| crystal | space group | theory | highest piezoelectric harvester figure of merit [GPa] |
|---|---|---|---|
| HfSnS4 | #119 | ML-r2SCAN | 0.27 |
| CdAlAsS | #160 | ML-r2SCAN+rVV10 and r2SCAN | 0.22 |
| LiZn(CO3)(OH) | Pmn21 | ML-r2SCAN | 4.68 |
| delta-ATH | - | ML-r2SCAN | 0.43 |
| Ag2MgGeS4 | #31 | ML-r2SCAN | 2.27 |
| HgZnS2 | #122 | ML-r2SCAN | 1.85 |
| BeMg4Te5 | #156 | ML-r2SCAN+rVV10 and r2SCAN | 0.52 |
| CuNiTePt3O9 | #149 | ML-r2SCAN | 1.60 |
| CsBaIO6 | #149 | ML-r2SCAN | 0.66 |
| CdInSbTe | #160 | ML-r2SCAN+rVV10 and r2SCAN | 0.05 |
| GaWSbO6 | #1 | ML-r2SCAN and HSE06 | 5.28 |
| Ac3YSc4O12 | P21 | ML-r2SCAN | 0.48 |
| Ag2GeTe2S | #36 | ML-r2SCAN+rVV10 and r2SCAN | 0.36 |
| Ba2ZnTi2OS6 | #113 | ML-r2SCAN | 0.53 |
| Bi6SnO8(PO4)2 | #5 | ML-r2SCAN | 2.47 |
| SrPdTeO6 | P312 | ML-r2SCAN | 2.16 |
| RbAu2PO4 | #122 | ML-r2SCAN and HSE06 | 0.36 |
| Zn4Ga6S12Se | #217 | ML-r2SCAN | 0.03 |
| CaAsP | #5 | ML-r2SCAN | 0.41 |
| K6MgSe4 | #186 | ML-r2SCAN+rVV10 and r2SCAN | 1.95 |
| La2ICl5 | #8 | ML-r2SCAN+rVV10 and r2SCAN | 0.51 |
| Ca2TiS4 | #91 | ML-r2SCAN | 0.07 |
| MgZrV2O6 | P1 | ML-r2SCAN+U and HSE06 | 5.11 |
| CaGeO4 | #1 | ML-r2SCAN | 6.16 |